Se2In3Ni [No. 25]
functional: ML-r2SCAN
shear modulus: 19.3 GPa

Mn2AlBiPdW [No. 194]
functional: ML-PBEsol
shear modulus: 42.6 GPa